## amorphous Te48Sb27In25
ML-r2SCAN with HSE06's shift results
remark: a learned potential made the glass; this method failed a lab check
predicted band gap energy by the Tauc method: 0.46 eV